Surrogate-model predictions

At the ML-HSE06 level, the nearest-neighbour pair of an interstitial Cu atom and P substituting for Ge in germanium shows a binding energy associated with P_Ge(+1) + Cu_i(+1) + 2 e⁻ → P_Ge–Cu_i(0) of 0.12 eV.